Predictions of a model fitted to DFT for possibly hypothetical materials:

ML-r2SCAN meta-GGA gives CsNaHfF6 (space group P-31c, #163) a hole effective mass mh* of 24 m_0.

ML-r2SCAN+rVV10 predicts that Sr3Sn2As4 (space group P21/c, #14) has a hole effective mass mh* of 0.7 m_0.

ML-r2SCAN+rVV10 predicts that Rb2Cs3AgP2 (space group P63/mmc) has a hole effective mass mh* of 1.7 m_0.

ML-r2SCAN+rVV10 predicts that ZnIn2SnO6 (space group Pcca, #54) has a hole effective mass mh* of 4 m_0.

ML-r2SCAN meta-GGA predicts that Na4YPu3S8 (space group R-3m, #166) has a hole effective mass mh* of 8 m_0.

ML-r2SCAN meta-GGA predicts that H3Al7O12 (space group P-1) has a hole effective mass mh* of 5 m_0.

ML-r2SCAN+U predicts that NiMoO3 (space group Cmc21) has a hole effective mass mh* of 4 m_0.

ML-r2SCAN+rVV10 predicts that C4H6N2O4Ge (space group P-1, #2) has a hole effective mass mh* of 7 m_0.

ML-r2SCAN meta-GGA predicts that Na2CaAlF7 (space group Imma, #74) has a hole effective mass mh* of 9 m_0.

ML-r2SCAN+rVV10 predicts that Ge8Cu10Li4O13 (space group C2221, #20) has a hole effective mass mh* of 1.4 m_0.

ML-r2SCAN meta-GGA predicts that GdY2ScB4O12 (space group R32, #155) has a hole effective mass mh* of 2.5 m_0.

ML-r2SCAN meta-GGA predicts that Cs2RbCdH5 (space group I4/mcm, #140) has a hole effective mass mh* of 1.0 m_0.

ML-r2SCAN meta-GGA gives Li2PdF6 (space group P-3m1) a hole effective mass mh* of 5 m_0.

ML-HSE06 with spin-orbit coupling where it matters, averaged at 300 K, over all directions gives Ag3HgMnO4 (space group R3m, #160) an avg. mh* at the HSE06 level of 1.5 m_0.

ML-r2SCAN meta-GGA predicts that ordered BaHf0.25Ti0.75O3 (space group R-3m, #166) has a hole effective mass mh* of 2.5 m_0.

ML-r2SCAN meta-GGA predicts that RaGeV2O8 (space group C2/m, #12) has a hole effective mass mh* of 2.3 m_0.

ML-r2SCAN+rVV10 predicts that Tl2SiTe2Se (space group P21/c, #14) has a hole effective mass mh* of 0.7 m_0.

ML-r2SCAN+rVV10 predicts that Cs2KGaS4 (space group P2/m, #10) has a hole effective mass mh* of 2.6 m_0.

ML-r2SCAN meta-GGA gives SrGaSbO5 (space group P-1) a hole effective mass mh* of 4 m_0.

ML-r2SCAN+rVV10 gives (NO2)W2F13 (space group C2221, #20) a hole effective mass mh* of 35 m_0.

ML-r2SCAN meta-GGA predicts that LuP3O9 (space group C2221, #20) has a hole effective mass mh* of 5 m_0.

ML-r2SCAN+rVV10 predicts that K2HfBr4Cl2 (space group C2/m, #12) has a hole effective mass mh* of 1.4 m_0.

ML-r2SCAN+rVV10 gives Cs2GeOS2 (space group C2/m, #12) a hole effective mass mh* of 4 m_0.

ML-r2SCAN+rVV10 gives Rb4LaSn2I7Br8 (space group R3m) a hole effective mass mh* of 1.4 m_0.